A fitted model's guesses for possibly hypothetical materials.

We ran ML-r2SCAN+U and HSE06 on triclinic YNiO(PO₄) in P-1 and found that its strongest infrared line's intensity is 921 km/mol.
When monoclinic ZnFe₄O₁₀ in Cm is calculated with ML-r2SCAN+U and HSE06, the strongest infrared line's intensity is 3197 km/mol.